ML estimates for possibly hypothetical materials (not simulated directly).

Calculations on Ag (111)/RuO2 (101) with ML-r2SCAN+rVV10 (remark: this method failed a lab check) yield a wetting angle θ of 87 deg.